## melt-quenched amorphous B0.58Si0.42O1.71
ML-r2SCAN meta-GGA results
remark: a learned potential made the glass
static dielectric constant: 3.64

## BPd2Pt3 (Pmm2)
ML-r2SCAN meta-GGA results
plasma frequency: 5.83 eV

## monolayer phosphorene on In(001)
ML-r2SCAN+rVV10 results
unrelaxed work of separation: 0.47 J/m²

## amorphous Ge68Si16Ti10Bi6 oxide
ML-r2SCAN with HSE06's shift results
remark: a learned potential made the glass; this method failed a lab check
estimated Tauc gap: 4.98 eV

## Ni7Ga2O10 (P2_1/m)
ML-HSE06 hybrid DFT results
electronic permittivity: 4.51

## melt-quenched amorphous titanium gallium scandium oxynitride (Ti0.5Ga0.3Sc0.2O0.7N0.7)
ML-r2SCAN+rVV10 results
remark: a learned potential made the glass
formation energy: -2.19 eV/atom

## FeNi8Sb8Ru7 (P4_2/mcm)
ML-r2SCAN meta-GGA results
resistivity at 300 K: 40.8 μΩ cm

## SrAg2GaSn(010) surface (Imm2)
ML-RPBE results
adsorption energy of H by RPBE: 0.00 eV